Estimated by a model fitted to DFT

formula, symmetry, system, method, remark, result
InGaZnO4, P2/m, "first-neighbour pair formed by a single Ba atom replacing In and a single Na atom replacing In, an ordered alloy", estimated HSE06, shallow levels aren't counted, ε(-2/-3) referenced to the valence band edge 1.75 eV
HfO2, Pca21, first-neighbour pair formed by the N interstitial and Nb at a site normally held by Hf, ML-predicted HSE06, shallow levels aren't counted, thermodynamic -2/-3 level above the valence band 5.64 eV
wurtzite AlN, P63mc, Zn at a site normally held by Al paired with P on the N sublattice at nearest-neighbour distance, ML-predicted HSE06, shallow levels aren't counted, transition level above valence band (0/-1) 1.91 eV
rhombohedral LaAlO3, -, extra Mn atom between lattice sites with a single Zn atom replacing Al as its nearest neighbour, ML-HSE06, shallow levels aren't counted, thermodynamic +1/0 level above the valence band 2.96 eV
zinc-blende SiGe, -, "Se replacing a Si atom beside C substituting for Si, an ordered alloy", ML-estimated HSE06, shallow levels aren't counted, transition level for +1/0 relative to the VBM 0.7 eV
hafnon (HfSiO4), -, In_Si-Si_Hf complex, estimated HSE06, shallow levels aren't counted, -1/-2 charge-state transition energy above the VBM 5.55 eV
bulk 2H-WS2, -, Al substituting for W in the first coordination shell of Hf substituting for W, estimated HSE06, shallow levels aren't counted, -2/-3 ionization level above the VBM 1.04 eV
monoclinic ZrO2, P21/c, Ta on the Zr sublattice adjacent to a single S atom replacing O, estimated HSE06, shallow levels aren't counted, +1/0 charge-state transition energy above the VBM 4.38 eV
β-Si3N4, -, nearest-neighbor pair of a silicon vacancy and iron at a silicon site, ML-predicted HSE06, shallow levels aren't counted, (-4/-5) level measured from the valence band maximum 4.02 eV
β-Ga2O3, -, interstitial F atom adjacent to one N atom in place of a host O atom, ML-HSE06, shallow levels aren't counted, transition level above valence band (+4/+2) 0.93 eV
HfZrO4, Pc, "Re_Zr-O_i pair, an ordered alloy", surrogate HSE06, shallow levels aren't counted, transition level above valence band (-4/-5) 5.21 eV
A-La2O3, -, nearest-neighbour configuration of Lu at a site normally held by La and B on the La sublattice, ML-predicted HSE06, shallow levels aren't counted, ε(+2/+1) referenced to the valence band edge 0.63 eV